Predictions of a model fitted to DFT for possibly hypothetical materials (not calculations).

formula & functional & γ$_{int}$ [J m-2] \\
\hline
NbGa3 on InP(001) & ML-DFT (r2SCAN) & 0.93 \\
MgPd on SiGe(001) & ML-DFT (r2SCAN) & 0.54 \\